Estimates, from a fitted model

Columns: ML-estimated Debye θ [K]; ML-estimated melting temperature T_m [K]
VAsPt is 275 1434
Sb3 Sr1 is 184 1024
O2 Pt3 is 256 1488
Cr1 S6 V3 is 413 1538
Ir2 K1 O6 is 304 1313
HoZn3As3 is 293 1459
Fe1 Ge2 Mn2 is 371 1212
YCo4Si2 is 491 1684
Ce1 Gd1 is 145 1155
Tb3FeRu2O10 is 442 1849
Cu9 Pr1 Si4 is 387 1388
Ga2SnCo3 is 394 1310
Cr₀.₆₈Mn₀.₃₂ is 516 1727
S₀.₉₈O₀.₀₂ is 181 337
Ba2EuBiO6 is 322 2130
Ni1 Se1 Te1 is 233 1049